film of VPt2 on InGaAs2(110)
functional: ML-r2SCAN with HSE06 band edges
remark: this method failed a lab check
φBn: -0.05 eV

film of Pt3In on ZnO(000-1)
functional: ML-r2SCAN with HSE06 band edges
remark: this method failed a lab check
φBn: 0.38 eV

CuGa2 on SiGe(001)
functional: ML-r2SCAN with HSE06 band edges
remark: this method failed a lab check
φBn: 0.79 eV

film of HfIr3 on H-terminated diamond(100)
functional: ML-r2SCAN with HSE06 band edges
remark: this method failed a lab check
φBn: 4.66 eV

film of ScPt3 on InP(110)
functional: ML-r2SCAN with HSE06 band edges
remark: this method failed a lab check
φBn: 0.30 eV

film of Pt3Si on diamond(100)
functional: ML-r2SCAN with HSE06 band edges
remark: this method failed a lab check
φBn: 4.59 eV

film of V on Ge(111)
functional: ML-r2SCAN with HSE06 band edges
remark: this method failed a lab check
φBn: 0.59 eV

film of ScAs on Si(111), with interfacial P
functional: ML-r2SCAN with HSE06 band edges
remark: this method failed a lab check
φBn: 0.25 eV

film of YAu on SiGe(110)
functional: ML-r2SCAN with HSE06 band edges
remark: this method failed a lab check
φBn: 0.57 eV

film of Mg2Cu on Ge(100)
functional: ML-r2SCAN with HSE06 band edges
remark: this method failed a lab check
φBn: 0.44 eV

film of Au2Bi on Ga2AsSb(001)
functional: ML-r2SCAN with HSE06 band edges
remark: this method failed a lab check
φBn: 0.22 eV

film of ZrSi on AlGaN2(10-10)
functional: ML-r2SCAN with HSE06 band edges
remark: this method failed a lab check
φBn: 1.62 eV

film of Nb3Sb on 3C-SiC(100)
functional: ML-r2SCAN with HSE06 band edges
remark: this method failed a lab check
φBn: 0.40 eV

film of TiSb2 on InP(100)
functional: ML-r2SCAN with HSE06 band edges
remark: this method failed a lab check
φBn: 0.33 eV

film of Ni4B3 on ZnO(000-1)
functional: ML-r2SCAN with HSE06 band edges
remark: this method failed a lab check
φBn: -0.19 eV

film of CaBi2 on GaAs(100)
functional: ML-r2SCAN with HSE06 band edges
remark: this method failed a lab check
φBn: 0.45 eV

film of ZrCr2 on BAs(001)
functional: ML-r2SCAN with HSE06 band edges
remark: this method failed a lab check
φBn: 1.00 eV

film of ScCu2Ga on α-Ga2O3(0001)
functional: ML-r2SCAN with HSE06 band edges
remark: this method failed a lab check
φBn: 0.04 eV

film of ScGa2 on Si(111), with interfacial Sn
functional: ML-r2SCAN with HSE06 band edges
remark: this method failed a lab check
φBn: 0.27 eV

film of LaIr2 on Si(100), with interfacial Ti
functional: ML-r2SCAN with HSE06 band edges
remark: this method failed a lab check
φBn: 0.49 eV

film of CrSi on H-terminated diamond(100)
functional: ML-r2SCAN with HSE06 band edges
remark: this method failed a lab check
φBn: 4.91 eV

OsO2 on AlGaAs2(110)
functional: ML-r2SCAN with HSE06 band edges
remark: this method failed a lab check
φBn: 1.09 eV

film of NbIr3 on c-BN(001)
functional: ML-r2SCAN with HSE06 band edges
remark: this method failed a lab check
φBn: 3.60 eV

Sc2Pt on Si(110), with segregated As
functional: ML-r2SCAN with HSE06 band edges
remark: this method failed a lab check
φBn: 0.26 eV

film of ScSb on InAlAs2(110)
functional: ML-r2SCAN with HSE06 band edges
remark: this method failed a lab check
φBn: 0.48 eV

film of TaRh3 on 3C-SiC(100)
functional: ML-r2SCAN with HSE06 band edges
remark: this method failed a lab check
φBn: 0.74 eV

film of GdSi2 on SiGe(100)
functional: ML-r2SCAN with HSE06 band edges
remark: this method failed a lab check; 4f levels left out
φBn: 0.62 eV

film of Fe3Ge on 4H-SiC(000-1)
functional: ML-r2SCAN with HSE06 band edges
remark: this method failed a lab check
φBn: 1.31 eV

film of Zr2Si on ZnTe(001)
functional: ML-r2SCAN with HSE06 band edges
remark: this method failed a lab check
φBn: 1.19 eV

film of ZrNi on AlSb(110)
functional: ML-r2SCAN with HSE06 band edges
remark: this method failed a lab check
φBn: 0.78 eV

film of HfMo2 on CdSe(000-1)
functional: ML-r2SCAN with HSE06 band edges
remark: this method failed a lab check
φBn: 0.11 eV

film of ScCu2Ga on O-terminated diamond(110)
functional: ML-r2SCAN with HSE06 band edges
remark: this method failed a lab check
φBn: 3.92 eV